lanthanum zinc silicide La4ZnSi3 in Pmm2
functional: ML-r²SCAN
figure of merit ρλ along the optimal transport axis: 21 ×10⁻¹⁶ Ω m²

CeNbO4 in P2/c, (001) surface
functional: ML-r²SCAN
average surface stress (fxx + fyy)/2 (positive in tension): 1.6 N/m